Surrogate-model predictions for known or invented materials (not simulated directly).

crystal; functional; remark; elastic modulus [GPa]
non-crystalline Pb-Si-Ta-O (cation ratio Pb:Si:Ta = 71:18:11); ML-r2SCAN+rVV10; a learned potential made the glass; 36.6